# Approximate values from a learned model for known or invented materials (not simulated directly)

| Formula | Functional | Remark | ΦBn [eV] |
|---|---|---|---|
| TbTe(100) (Fm-3m) contact on Al4C3(0001) (R-3m) | ML-r2SCAN+rVV10 with HSE06 band edges | this method failed a lab check; 4f levels left out | 0.5 |
| Au(110) (Fm-3m) contact on HfSe2(0001) (P-3m1) | ML-r2SCAN+rVV10 with HSE06 band edges | this method failed a lab check | 0.2 |
| In(101) (I4/mmm) contact on RbIO3(11-20) (R3m) | ML-r2SCAN+rVV10 with HSE06 band edges | this method failed a lab check | 0.5 |
| YGa2(10-11) (P6/mmm) contact on RbSmS2(10-14) (R-3m) | ML-r2SCAN+rVV10 with HSE06 band edges | this method failed a lab check; 4f levels left out | 0.6 |
| AuSn(10-10) (P63/mmc) contact on LaAlO3(0001) (R-3c), lattice match 4 | ML-r2SCAN+rVV10 with HSE06 band edges | this method failed a lab check | 1.2 |
| Pd4Se(100) (P-421c) contact on CaF2(110) (Fm-3m), lattice match 2 | ML-r2SCAN+rVV10 with HSE06 band edges | this method failed a lab check | 4.2 |
| CuAu(101) (P4/mmm) contact on SrTiO3(100) (Pm-3m) | ML-r2SCAN+rVV10 with HSE06 band edges | this method failed a lab check | 0.4 |
| CoGa(110) (Pm-3m) contact on CaIn2P2(10-10) (P63/mmc) | ML-r2SCAN+rVV10 with HSE06 band edges | this method failed a lab check | 1.4 |
| Pnma Co2Si(001) on Fm-3m SnF3(110) | ML-r2SCAN+rVV10 with HSE06 band edges | this method failed a lab check | 1.6 |
| HfB2(0001) (P6/mmm) contact on SiO2(10-10) (P3221) | ML-r2SCAN+rVV10 with HSE06 band edges | this method failed a lab check | 2.8 |
| LiGa(110) (Fd-3m) contact on Cu2ZnGeSe4(001) (I-42m) | ML-r2SCAN+rVV10 with HSE06 band edges | this method failed a lab check | 0.1 |
| P63/mmc Zr(0001) on P42/nmc ZrO2(001), fit 2 | ML-r2SCAN+rVV10 with HSE06 band edges | this method failed a lab check | 0.8 |
| Co(0001) (P63/mmc) contact on SnS2(0001) (P-3m1) | ML-r2SCAN+rVV10 with HSE06 band edges | this method failed a lab check | 0.6 |
| Cd(0001) (P63/mmc) contact on AlSb(111)B (F-43m) | ML-r2SCAN+rVV10 with HSE06 band edges | this method failed a lab check | 1.2 |
| Ti2GaC(0001) (P63/mmc) contact on CaTe(100) (Fm-3m) | ML-r2SCAN+rVV10 with HSE06 band edges | this method failed a lab check | 0.0 |
| NiSb2(010) (Pnnm) contact on GeO2(10-10) (P3121) | ML-r2SCAN+rVV10 with HSE06 band edges | this method failed a lab check | 1.8 |
| Cr3C2(101) (Pnma) contact on SiC2N4(100) (Pn-3m) | ML-r2SCAN+rVV10 with HSE06 band edges | this method failed a lab check | 3.1 |
| Ag3Sn(100) (Pmmn) contact on CsBr(110) (Pm-3m) | ML-r2SCAN+rVV10 with HSE06 band edges | this method failed a lab check | 2.8 |
| P21/c MoO2(010) on R-3 CaPdF6(11-20) | ML-r2SCAN+rVV10 with HSE06 band edges | this method failed a lab check | 0.7 |
| LaGa2(10-11) (P6/mmm) contact on MoS2(0001) (R3m) | ML-r2SCAN+rVV10 with HSE06 band edges | this method failed a lab check | 0.4 |
| WN(10-10) (P-6m2) contact on SrSe(100) (Fm-3m) | ML-r2SCAN+rVV10 with HSE06 band edges | this method failed a lab check | 2.2 |
| Pm-3m RuAl(110) on P-1 Fe3Al2Si3(001) | ML-r2SCAN+rVV10 with HSE06 band edges | this method failed a lab check | 0.8 |
| PtSe2(0001) (P-3m1) contact on Si2N2O(110) (Cmc21) | ML-r2SCAN+rVV10 with HSE06 band edges | this method failed a lab check | 4.7 |
| TiSi2(111) (Fddd) contact on BeF2(10-10) (P3121) | ML-r2SCAN+rVV10 with HSE06 band edges | this method failed a lab check | 3.8 |